Surrogate-model predictions

crystal  space group  case  method  remark  result
zinc-blende SiC  -  K atom at an interstitial site beside a vacant C site  ML-estimated HSE06  shallow levels aren't counted  transition level above valence band (+2/+1) 1.2 eV
CaF2  Fm-3m  nearest-neighbor pair of Te substituting for F and a Nb_Ca substitution  surrogate HSE06  -  binding energy for Nb_Ca(+3) + Te_F(+4) → Nb_Ca–Te_F(+7) -1.74 eV
tetragonal rutile SnO2  -  Cd_Sn-F_O pair  estimated HSE06  shallow levels aren't counted  thermodynamic charge transition level (0/-1) from the valence band 0.9 eV
zinc-blende InP  F-43m  arsenic at an indium site next to a Cl_P substitution  estimated HSE06  -  charge-conserving binding energy for As_In(0) + Cl_P(+1) → As_In–Cl_P(+1) 1.21 eV
wurtzite GaN  -  Ge_Ga-Cr_i pair  ML-HSE06  shallow levels aren't counted  E(+4/+3) − E_VBM 0.09 eV
cuprite Cu2O  -  Cl on O's site next to N on O's site  estimated HSE06  -  neutral complex dissociation energy 1.26 eV
alpha-quartz SiO2  P3221  Sc on Si's site next to interstitial F  surrogate HSE06  shallow levels aren't counted  thermodynamic -1/-2 level above the valence band 3.43 eV
wurtzite ZnO  -  complex of Se occupying one O site and the C-on-Zn substitution at nearest-neighbour separation  ML-estimated HSE06  -  neutral complex dissociation energy 1.24 eV
hafnon, HfSiO4  -  complex of an extra, interstitial Cl atom and a Mn atom at an interstitial site  ML-HSE06  -  neutral binding energy 1.81 eV
crystalline InGaZnO4, with Ga and Zn ordered in rows  -  Mn_Zn-V_Ga complex  estimated HSE06  shallow levels aren't counted  ε(-2/-3) above the valence band maximum 2.42 eV
bixbyite Sc2O3  -  selenium on the oxygen site paired with a Sr_Sc substitution  ML-predicted HSE06  shallow levels aren't counted  location of ε(+1/-1) above the valence band edge 2.05 eV
Hf0.5Zr0.5O2 in hafnia's polar orthorhombic form, with Hf and Zr in alternate (001) planes  -  nearest-neighbour configuration of Lu occupying one Zr site and Li on the Zr sublattice  surrogate HSE06  shallow levels aren't counted  depth of the -2/-4 level below the CBM 3.64 eV
wurtzite AlN  -  arsenic on the nitrogen site paired with gallium replacing an aluminum atom  surrogate HSE06  shallow levels aren't counted  transition level above valence band (+1/0) 1.3 eV
β-Ga2O3  C2/m  interstitial C next to interstitial vanadium (V, which isn't a vacancy)  ML-HSE06  -  E_b (energy released on pairing) for Fermi energy at mid-gap -0.46 eV
Ge  Fd-3m  H_Ge-V_Ge pair with charge 0, diamond-cubic  surrogate r2SCAN  -  migration barrier 1.28 eV
anatase TiO2  -  nearest-neighbour pair of one W atom in place of a host Ti atom and P occupying one O site  ML-HSE06  shallow levels aren't counted  +7/+1 charge-state transition energy above the VBM 2.37 eV
BN  F-43m  Ga substituting for N and the Hf-on-B substitution side by side  surrogate HSE06  shallow levels aren't counted  ε(+2/+1) above the valence band maximum 1.13 eV
baddeleyite (ZrO2)  -  C on O's site next to Re on Zr's site  ML-predicted HSE06  -  association energy for C_O(-2) + Re_Zr(+2) → C_O–Re_Zr(0) 2.61 eV
polar orthorhombic HfO2  -  complex of I on the O site and a Hf vacancy  ML-estimated HSE06  -  binding energy (positive if they attract) (between neutral defects) 7.83 eV
Si2N2O  Cmc21  Ge interstitial in charge state +4, orthorhombic  ML-estimated r2SCAN  -  migration barrier 1.19 eV
zinc-blende AlAs  -  nearest-neighbour configuration of the Fe_i defect and W substituting for Al  ML-estimated HSE06  -  equilibrium binding energy at the valence band's top -0.82 eV
rhombohedral LaAlO3  -  single F atom replacing O as a nearest neighbour of W substituting for La  ML-estimated HSE06  shallow levels aren't counted  position of the +1/0 level above the VBM 4.61 eV
LiTaO3  R3c  Ag_i in charge state 0, rhombohedral  estimated r2SCAN  -  migration barrier 1.31 eV
ZnS  -  +1 state of the F interstitial, zinc-blende  ML-predicted r2SCAN  -  activation energy for migration 1.23 eV
α-Al2O3  -  one Sc atom in place of a host Al atom paired with a vacancy left by a missing O atom at nearest-neighbour distance  ML-estimated HSE06  -  binding energy of the complex formed via Sc_Al(0) + v_O(0) → Sc_Al–v_O(0) 0.56 eV
ZnSe  -  I_i in charge state +1, zinc-blende  ML-predicted r2SCAN  -  kinetic barrier to long-range diffusion 0.69 eV
diamond cubic Si  Fd-3m  single Be interstitial with F at a site normally held by Si as its nearest neighbour  surrogate HSE06  -  association energy for F_Si(+1) + Be_i(0) → F_Si–Be_i(+1) 2.07 eV
β-Si3N4  P63/m  C on Si's site next to interstitial Li  ML-predicted HSE06  -  binding energy with pair and constituents neutral 2.87 eV
hexagonal La2O3  -  complex of As at a La site and a Sr atom occupying a La site  surrogate HSE06  -  binding energy (positive if they attract) (As_La(0) + Sr_La(-1) → As_La–Sr_La(-1)) 0.18 eV
zinc-blende CdTe  -  extra F atom between lattice sites and a single I atom replacing Te side by side  surrogate HSE06  -  association energy for I_Te(+1) + F_i(-1) → I_Te–F_i(0) 0.5 eV
ZB GaAs  -  Se_As-Na_i complex  ML-estimated HSE06  shallow levels aren't counted  ε(+2/0) − E_V 1.18 eV
bulk 2H-MoS2  -  complex of a Ti_Mo substitution and substitutional tungsten on the molybdenum sublattice  ML-predicted HSE06  shallow levels aren't counted  -1/-2 level below the conduction band minimum 0.78 eV